Within ML-r2SCAN+rVV10, a (101)-oriented ordered SrS₀.₅Te₀.₅ surface [P4/nmm] (from the bulk band edges) is found to have an ionization potential (IP) of 4.94 eV. a (011̄)-oriented KC₆O₃NH₂Cl₂ surface [P1̄] (from the bulk band edges) was studied in ML-r2SCAN+rVV10, where its ionization potential (IP) equals 5.41 eV. Within ML-r2SCAN+rVV10, a (401̄)-oriented Rb₂Ga₂Te₃ surface [C2/m] (from the bulk band edges) is found to have an ionization potential (IP) of 3.93 eV. Within ML-HSE06, a (001)-oriented AuFeTe₂ surface [I4̄2d] (from the bulk band edges) is found to have an ionization potential (IP) of 5.45 eV.